Surrogate-model predictions for possibly hypothetical materials

Calculations on the (001) surface plane of Al2IrLa2 in I4/mmm with ML-r2SCAN yield a surface energy of 0.65 J m⁻².
With ML-r2SCAN, we obtain for the (100) surface plane of Bi16O40PbS7 in P1 a surface energy of 0.43 J m⁻².
Calculations on NaSScTe in R3m with ML-r²SCAN+rVV10 yield a hole mass of 0.49 m₀.
Calculations on Ga and Ru on each other's sites in GaRu2O6 in P42/mnm (charge: 0) with ML-r2SCAN yield a total energy change on exchanging the positions of two nearby atoms of 0.42 eV.
Calculations on Te-site Cl in LaTe3Y in Cmcm with ML-r²SCAN+rVV10 with HSE06 band edges (remark: further charges may be stable) yield a (+1/0) donor level above the valence band of 0.48 eV.
With ML-r²SCAN with HSE06 band edges, we obtain for ZrB12 on an AlAs(110) substrate (remark: this method failed a lab check) a barrier height ΦBn of 0.60 eV.
Calculations on the (001) surface of Ca3In2As4 in Pnnm (from the bulk band edges) with ML-r2SCAN yield a valence band maximum below the vacuum level of 3.66 eV.
With ML-r2SCAN, we obtain for AgAsO6U in P-1 a hole mass of 9.0 m₀.
With ML-r²SCAN+U, with HSE06's ε∞, we obtain for gallium iron oxide in Pna21 a static k value of 16.9.
Calculations on amorphous Zr54Hf46 oxynitride with 20% N with ML-r²SCAN+rVV10 (remark: a learned potential made the glass) yield an E of 151 GPa.
Calculations on the (60-1) surface plane of BCSc2 in C2/m with ML-r2SCAN yield a WF of 3.32 eV.
Calculations on BiO5Sr2 in C2 with ML-r2SCAN yield a hole mass of 8.7 m₀.